# Approximate values from a learned model for materials that may not exist (not first-principles results)

formula, space group, case, method, remark, result
glassy Si24.3Y7.5Ta2.4O65.8, -, -, ML-HSE06 hybrid DFT, a learned potential made the glass, predicted bandgap with tail states 5.6 eV
Sr6Y3ZrN7, P3m1, -, ML-r²SCAN+rVV10, -, bulk modulus 54 GPa
Tc2Zn2Be2Sc, "Pnnm, No. 58", -, ML-DFT (PBEsol), -, shear modulus G 57 GPa
gallium sesquisulfide, "C2/m, No. 12", temperature: 300 K, ML-r2SCAN meta-GGA, -, lattice thermal conductivity κ_pure of isotopically pure material 4 W/m·K
glassy Al18.8Zn18.3Ga6.6O56.3, -, -, ML-r2SCAN meta-GGA, a learned potential made the glass, dielectric constant κ (static) 10
Zr3Si2NbN6, "Pmma, No. 51", -, ML-r2SCAN meta-GGA, -, bulk modulus 252 GPa
SrGa2, P63/mmc, -, ML-r2SCAN meta-GGA, -, intrinsic resistivity at 300 K 40 μΩ cm
ordered Cd0.5Zn0.5S, "Pna21, No. 33", Pm dopant on a Cd site (Pm_Cd), ML-HSE06 hybrid DFT, further charges may be stable; 4f levels left out, (+/0) donor level above the valence band 2.7 eV